Throughout this document, values are a machine-learned model's estimates of what the named functional would produce, not calculations or measurements. Some random noise has been added.

The predicted complex binding energy (neutral defects, energy cost of separating the pair) for the Sb_Si–Cr_i complex in diamond cubic Si (Fd-3m), using ML-estimated hybrid DFT (HSE06), is about 0.31 eV.
In the ML-estimated hybrid DFT (HSE06) description of Li in an interstitial position adjacent to P-site C in zinc blende InP, the E$_{bind}$ (positive means attraction) for neutral pair from neutral constituents is 1.36 eV.
Note on Y(0001)/MoB(112) with Cr at 5.2 atoms per nm² between film and substrate (remark: not checked against measurements): work of separation with ML-estimated DFT (r2SCAN) is about 3.3 J/m2.
For an overlayer of Cu(001) on NiSi(011) with B at an areal density of 11.3 nm^-2 at the buried interface (remark: this method has passed no lab check, and failed one on pairs that react), the ML-estimated r²SCAN+rVV10 relaxed interfacial work of separation is 2.9 J/m2.
The dopant segregation energy (positive if the dopant prefers the semiconductor interior to every interface site) that ML-estimated DFT (r2SCAN) assigns to Cr at an interstitial site at the interface of Si(110) with an overlayer of LaSn3 (remark: an idealized interface) is about -2.0 eV.
